Values estimated by a neural network for real and hypothetical materials (not simulated directly)

Cs4V2O7 in C2/m by ML-r2SCAN meta-GGA → average electron effective mass 6.1 m_e
trigonal BiO8P2Rb3 in P-3m1 by ML-r2SCAN meta-GGA → average electron effective mass 0.66 m_e
tetragonal Cu2PRbS4 in I-42m by ML-r2SCAN+rVV10 → average electron effective mass 0.55 m_e
orthorhombic calcium lanthanum sulfide in Pnma by ML-r2SCAN+rVV10 → average electron effective mass 0.69 m_e
tetragonal AsB2Cl3 in I-4 by ML-r2SCAN+rVV10 → average electron effective mass 1.02 m_e
monoclinic Ag3O8P2Sc in C2/m by ML-r2SCAN meta-GGA → average electron effective mass 0.53 m_e
trigonal HgO8SrTc2 in P-3m1 by ML-r2SCAN+rVV10 → average electron effective mass 2.67 m_e
monoclinic S4ScTl5 in C2/m by ML-r2SCAN+rVV10 → average electron effective mass 0.36 m_e
triclinic Sb6Sr5Ti2 in P-1 by ML-r2SCAN meta-GGA → average electron effective mass 2.47 m_e
orthorhombic GeSnTe in Pnna by ML-r2SCAN+rVV10 → average electron effective mass 0.238 m_e
tetragonal CrGd2S7SiV in I-42m by ML-r2SCAN meta-GGA → average electron effective mass 3.1 m_e
monoclinic Ca2MoO6Y in C2/m by ML-r2SCAN+U → average electron effective mass 1.18 m_e
monoclinic BCdLiS3 in Cc by ML-r2SCAN meta-GGA → average electron effective mass 0.87 m_e
orthorhombic Cd2F7Rh in Pnma, carriers: electrons by ML-HSE06 with spin-orbit coupling where it matters, over all directions → average electron effective mass 0.98 m_e
monoclinic CdKO4Sb in P21/m by ML-r2SCAN meta-GGA → average electron effective mass 0.39 m_e
monoclinic copper(II) gallate in Pm by ML-r2SCAN+U → average electron effective mass 4.8 m_e